These calculated values have been blurred a little, so none is exact

formula; symmetry; system; method; result
m-HfO2; -; La replacing a Hf atom beside substitutional Ba on the Hf sublattice; approximate HSE06; binding energy of the complex formed via Ba_Hf(-2) + La_Hf(-1) → Ba_Hf–La_Hf(-3) -0.31 eV
GaN; P63mc; Br atom at an interstitial site in charge state -1, wurtzite; approximate r2SCAN; hopping barrier for long-range diffusion (in all three dimensions) 1.12 eV